Estimates for ideal, clean interfaces

{"formula": "PtCoO2 (01-12)/InN (11-20) interface", "xc": "surrogate r2SCAN+rVV10", "remark": "this method failed a lab check: work of separation", "work of separation [J m-2]": 1.89}
{"formula": "Pm-3m YB6(111) on P42/mnm MoO2(101)", "xc": "surrogate r2SCAN+rVV10", "work of separation [J m-2]": 2.58}
{"formula": "RuAl (110) in contact with TiO2 (110) (rutile structure)", "xc": "surrogate r2SCAN+rVV10", "remark": "this method failed a lab check: a work of adhesion's change between two substrates", "work of separation [J m-2]": 1.64}
{"formula": "TiAl3 (101)/LiNbO2 (0001) interface", "xc": "surrogate r2SCAN+rVV10", "remark": "this method failed a lab check: work of separation", "work of separation [J m-2]": 0.93}
{"formula": "TaNi2 (001)/TiRu (110) interface", "xc": "surrogate r2SCAN+rVV10", "work of separation [J m-2]": 4.54}
{"formula": "Ta (110) in contact with BaO-terminated BaSnO3 (001) (cubic perovskite type)", "xc": "surrogate r2SCAN+rVV10", "remark": "this method failed a lab check: a work of adhesion's change between two substrates", "work of separation [J m-2]": 1.34}
{"formula": "PrOBr (001)/tetragonal BaTiO3 (110) interface", "xc": "surrogate r2SCAN+rVV10", "work of separation [J m-2]": 0.57}
{"formula": "β-Co (110)/Cr2O3 (0001) interface", "xc": "surrogate r2SCAN+rVV10", "remark": "this method failed a lab check: work of separation", "work of separation [J m-2]": 2.24}
{"formula": "Ag (100)/PdSi (011) interface", "xc": "surrogate r2SCAN+rVV10", "work of separation [J m-2]": 2.14}
{"formula": "I-43d Cu15Si4(100) on I4/m Nb4N5(001)", "xc": "surrogate r2SCAN+rVV10", "work of separation [J m-2]": 1.98}
{"formula": "Pd (111) in contact with PtSi (111) (MnP type)", "xc": "surrogate r2SCAN+rVV10", "remark": "this method has passed no lab check, and failed one on pairs that react", "work of separation [J m-2]": 3.51}
{"formula": "WC (10-11)/YPO4 (110) interface", "xc": "surrogate r2SCAN+rVV10", "remark": "this method failed a lab check: work of separation", "work of separation [J m-2]": 1.18}